Rough figures, taken from calculations and perturbed at random.

The separation work that approximate r²SCAN+rVV10 assigns to CoPt (101) (P4/mmm)/Mg2Si (111) (Fm-3m) (remark: this method failed a lab check: work of separation) is about 2.62 J/m^2.
Estimated valence-band edge of the first layer above that of the second layer for the KNbO3/SrZr0.75Ti0.25O3 heterojunction, coherently strained to (001)-oriented PrScO3 (approximate dielectric-dependent hybrid + spin-orbit coupling): 0.32 eV.
The approximate HSE06 number for the energy barrier for three-dimensional migration of Pd migration by the interstitial mechanism in CdTe (F-43m, zinc-blende, charge 0) is about 0.0 eV.
The approximate HSE06 value of the binding energy of the complex (positive if bound) for Fermi energy at the conduction band edge for the (Nb_Ti + Sc_Ti) complex in tetragonal strontium titanate (I4/mcm) (remark: sensitive to the host's soft mode; the perfect host can distort, which the reference lacks) is about 0.10 eV.
Question: For the (Ge_Al + La_Al) complex in corundum (alumina) (remark: some electrons of Ge_Al–La_Al(-3) may be the host's own), what is the metastable (2-/3-) level's depth below the conduction band minimum in approximate HSE06? Answer: about 0.6 eV.
Approximate r2SCAN | Cu with Bi in solid solution (600 K) | segregation energy at the most favourable site | about -1.49 eV
Approximate HSE06 puts the migration energy (Em) parallel to [0 1 0] for Al-vacancy-assisted migration of Al-site Y in θ-alumina (q = -3) at about 2.7 eV.
Going by approximate HSE06, the binding energy of the complex (positive if bound) for neutral defects for the (Nb_Sn + V_Sn) complex in rutile tin dioxide (P42/mnm) (remark: the host may rearrange around Nb_Sn–v_Sn(0); Nb_Sn–v_Sn can rearrange into a lower defect; v_Sn(0) can rearrange into a lower defect; the host may rearrange around v_Sn(0); v_Sn can rearrange into a lower defect) should be about 2.94 eV.
Our approximate r²SCAN+rVV10 with HSE06 band edges estimate of the conduction-band edge of the film above that of the substrate for a Sr3GeO (010) (Pnma)/HfZrO4 (001) (P-1) [baddeleyite (001)] junction is 0.36 eV.
